Estimates for ideal, clean interfaces

Formula; Theory; Remark; Work of separation [J/m²]
YB12(110) on Cu3VS4(110); ML-predicted r²SCAN+rVV10; this method failed a lab check: work of separation; 1.87
BaAgSb(11-20) on RbSmS2(10-14); ML-predicted r²SCAN+rVV10; -; 0.7
InBO3(10-14) on MgWO4(110); ML-predicted r²SCAN+rVV10; -; 1.33
P63/mcm Zr5Al3C(10-10) on I4/mmm NbPd3(001); ML-predicted r²SCAN+rVV10; -; 4.44